Estimated by a model fitted to DFT

ML-estimated HSE06 predicts that a complex of the Re_Hf substitutional defect and Ti on the Hf sublattice at nearest-neighbour separation in baddeleyite-type HfO2 has an association energy for Re_Hf(+1) + Ti_Hf(0) → Re_Hf–Ti_Hf(+1) of 0.07 eV. ML-HSE06 predicts that a missing O atom next to a Li interstitial in anatase TiO2 (I41/amd) has a binding energy (positive if they attract) (v_O(+2) + Li_i(+1) → v_O–Li_i(+3)) of -0.13 eV.